Q: What does ML-r2SCAN+rVV10 give for glassy (Lu2O3)0.56(Ta2O5)0.37(Al2O3)0.07 (remark: a learned potential made the glass)?
A: The Young's modulus (Y) is 114 GPa.

Task: estimate the ML-r2SCAN result for EuHf2Si2O9 [C2/m].
Answer: ε_inf 3.68

Q: What does ML-PBEsol + SOC give for IrMo3 [Immm]?
A: The ρ(300 K) is 20.1 micro-ohm cm.

Q: What does ML-r2SCAN give for AgZn on ZnO(000-1)?
A: The interface energy E_int is 0.89 J/m².